Properties predicted by machine learning for known or invented materials

Crystal, Symmetry, System, Functional, Result
Sc6PtTe2, P-62m, -, ML-r2SCAN meta-GGA, speed of sound (transverse waves) 2.5 km/s
Rb3Zr2Hg4C4 (rubidium zirconium mercury carbide), #166, -, ML-r2SCAN meta-GGA, atomisation energy per atom 3.8 eV atom⁻¹
SrBaZnSb2 (strontium barium zinc antimonide), #36, -, ML-r2SCAN+rVV10 and r2SCAN, largest squared electromechanical coupling factor for thickness-shear vibration 25 %
IrSnTe4, P2/m, -, ML-r2SCAN+rVV10, real part ε1 of the complex permittivity for 633 nm light 8
CaSrP2O7, #2, -, ML-r2SCAN shifted to the HSE06 gap, refractive index in the long-wavelength limit 1.6
TiMnAl intermetallic, #107, -, ML-r2SCAN meta-GGA, bulk modulus B 112 GPa
GdH3 (gadolinium hydride), #165, (10-11) surface plane, ML-r2SCAN meta-GGA, mean in-plane tensile surface stress 1.0 N/m
WPdRh2 intermetallic, #139, -, ML-r2SCAN meta-GGA, imaginary part of the dielectric constant due to interband transitions at 2 eV 37
ScCrAl2O6, C2/c, -, ML-r2SCAN meta-GGA, frequency of the highest longitudinal optical (LO) mode at the Γ point 897 cm^-1
Hf2Ni12S7 (hafnium nickel sulfide), #2, -, ML-r2SCAN meta-GGA, reflectivity (450 nm) 44 %
Ca6TeS5, #12, -, ML-r2SCAN+rVV10, vibrational contribution to the free energy at 200 K 16 meV/atom
Hf3FeGe3, C2/m, -, ML-r2SCAN meta-GGA, rms electron group velocity at EF 2.4 ×10⁵ m/s